Machine-learning estimates, not calculations

Within ML-predicted HSE06, the I_O substitutional defect immediately neighbouring the S_O substitutional defect in alpha-quartz SiO2 [P3221] (remark: shallow levels aren't counted) is found to have a E(+1/0) − E_VBM of 5.9 eV. Within ML-estimated HSE06, the Cl_Si-O_Si pair in 4H-SiC [P63mc] (remark: shallow levels aren't counted) is found to have a (-1/-2) level measured from the valence band maximum of 3 eV. Within ML-predicted HSE06, the Zr_Hf-Ni_i pair in monoclinic HfO2 [P21/c] (remark: shallow levels aren't counted) is found to have a transition level above valence band (0/-1) of 5.2 eV. Within surrogate HSE06, substitutional B on the Zr sublattice paired with a H atom at an interstitial site in monoclinic ZrO2 [P21/c] (remark: shallow levels aren't counted) is found to have a +1/0 thermodynamic level (from VBM) of 0.72 eV.